A fitted model's guesses for known or invented materials (not simulated directly)

formula	symmetry	system	method	remark	result
InGaAlSb3	Imm2	Eu-on-In substitution	ML-DD-RSH-CAM	further charges may be stable	acceptor level (0/1-) above Ev 0.28 eV
H22C19BrN3O3	P-1	(011) facet	ML-r2SCAN	-	ionization energy 5.32 eV
R-3 CaSnO3(10-14) on Pnma Sb2S3(100)	-	-	ML-r2SCAN+rVV10	this method failed a lab check	work of separation per unit area 0.57 J/m^2
Sr2B2Pd4RuPt	P1	-	ML-r2SCAN	-	enthalpy of formation -0.52 eV/atom
WO3	P21/m	(001) surface	ML-r2SCAN+U	-	ionization energy 8.84 eV
Sn/Zn0.125Mg0.875S on In0.9375Ga0.0625P(001)	-	-	ML-HSE06 + spin-orbit coupling	this method failed a lab check	VBM of the first layer relative to the second layer 2.18 eV
junction between AlxGa1−xP (x = 0.0625) and AlxGa1−xP (x = 0.9375) on GaP(110)	-	-	ML-HSE06 + spin-orbit coupling	this method failed a lab check	CBM of the second layer relative to the first layer -0.54 eV
Cr2In3Sn3Pt8	P4/mmm	-	ML-r2SCAN	-	enthalpy of formation -0.42 eV/atom
LaZnPO	P4/nmm	Li-on-Zn substitution	ML-HSE06	further charges may be stable	acceptor level (0/1-) above Ev 0.00 eV
BeSiAs2	I-42d	As vacancy	ML-DD-RSH-CAM	further charges may be stable	acceptor level (0/1-) above Ev 1.26 eV
Zr4Pt2O	I4/mmm	(001) surface	ML-r2SCAN	-	E_vac − EF 3.18 eV
a-In0.45Se0.16S0.39	-	-	ML-r2SCAN	a learned potential made the glass	zero-frequency dielectric constant 16.6
BaAu4Mg8Ge	P4mm	-	ML-r2SCAN	-	B0 57 GPa
BiAu2S3	P3m1	-	ML-r2SCAN+rVV10	-	shear modulus μ 12.4 GPa
ordered ZnTe0.8Se0.2	Cm	-	ML-HSE06	-	estimated bandgap energy 2.13 eV
Ca2ZnP2	Cmc21	-	ML-r2SCAN+rVV10	without LO-TO splitting	highest optical phonon frequency at Γ 319 cm^-1
amorphous Ga37Ni32Pb31 oxynitride with 29% N	-	-	ML-r2SCAN	a learned potential made the glass	zero-frequency dielectric constant 16.9
Cd2Sb2O7	P21	(10-1) facet, from the bulk band edges	ML-HSE06	-	ionization energy 8.17 eV
NbS contact to c-BN(001)	-	-	ML-r2SCAN	-	specific interfacial energy 3.35 J/m^2
Bi2Cr4O9	Pmmn	(100) facet, from the bulk band edges	ML-HSE06	-	ionization energy 5.14 eV
CsAg2I3	Cmc21	-	ML-r2SCAN	-	enthalpy of formation -0.79 eV/atom
CsTaW8Se6S12	P-1	-	ML-HSE06 with spin-orbit coupling where it matters, averaged at 300 K, over all directions	-	HSE06 mean hole effective mass mh* 1.36 mₑ
La2Y6Th2Co2C3	Pm	-	ML-r2SCAN+rVV10	-	enthalpy of formation -0.19 eV/atom
amorphous hafnium aluminum silicon oxynitride (Al/(Hf+Al+Si) = 0.37, Si/(Hf+Al+Si) = 0.23, N/(N+O) = 0.1)	-	-	ML-r2SCAN with HSE06's shift	a learned potential made the glass; this method failed a lab check	estimated Tauc gap energy ET 4.96 eV